Output of a DFT surrogate for real and hypothetical materials (not calculations).

[ML-DFT-r2SCAN] Li₅BrF₄ in R3̄m, #166, (101̄7)-oriented surface: surface energy σ = 0.3 J/m2
[ML-DFT-HSE06] Sc4SiCSb in Cmcm: estimated band gap E_g = 0.0 eV
[ML-DFT-r2SCAN] BaHfPd2 in P4/mmm: estimated band gap E_g = 0.0 eV
[ML-DFT-r2SCAN] non-crystalline N₅₄Si₄₆ (ρ = 3.029 g/cm³) (remark: a learned potential made the glass): ε_s = 9